Estimates for ideal, clean interfaces

compound & functional & remark & result \\
\hline
Rh(111) on a ZrN(110) substrate & surrogate r²SCAN+rVV10 & this method has passed no lab check, and failed one on pairs that react & reversible work per unit area to separate the interface into two free surfaces 4.14 J/m² \\
Sr$_{4}$P$_{2}$O(101)/InSb(111)A stack & surrogate r²SCAN+rVV10 & - & work per unit area to separate the interface into two free surfaces 1.18 J/m² \\
TaSi$_{2}$(0001)/CuAl(10-1) stack & surrogate r²SCAN+rVV10 & - & work per unit area to separate the interface into two free surfaces 3.16 J/m² \\
Pn-3m SiC2N4(100) on F-43m ScAuSn(100) & surrogate r²SCAN+rVV10 & - & work per unit area to separate the interface into two free surfaces 1.94 J/m² \\
HfGe$_{2}$(010)/ScB$_{12}$(100) stack & surrogate r²SCAN+rVV10 & - & work per unit area to separate the interface into two free surfaces 3.33 J/m² \\
P42/mnm RuO2(100) on R-3m Y2C(0001) & surrogate r²SCAN+rVV10 & - & work per unit area to separate the interface into two free surfaces 4.47 J/m² \\
Cu$_{2}$CdSiTe$_{4}$(103)/TmNiSb(110) stack & surrogate r²SCAN+rVV10 & - & work per unit area to separate the interface into two free surfaces 1.38 J/m² \\
Cu$_{2}$S(101)/SnF$_{4}$(001) stack & surrogate r²SCAN+rVV10 & - & work per unit area to separate the interface into two free surfaces 0.37 J/m² \\
Cd(0001) on a Ta$_{3}$N$_{5}$(110) substrate & surrogate r²SCAN+rVV10 & this method failed its lab check & reversible work per unit area to separate the interface into two free surfaces 0.79 J/m² \\
Mg$_{2}$Sn(110)/InP(110) stack & surrogate r²SCAN+rVV10 & - & work per unit area to separate the interface into two free surfaces 0.89 J/m² \\
BaAg$_{5}$(11-21)/PrMg$_{2}$(111) stack & surrogate r²SCAN+rVV10 & - & work per unit area to separate the interface into two free surfaces 1.7 J/m² \\
V$_{2}$B$_{3}$(111)/Mo(100) stack & surrogate r²SCAN+rVV10 & - & work per unit area to separate the interface into two free surfaces 4.7 J/m² \\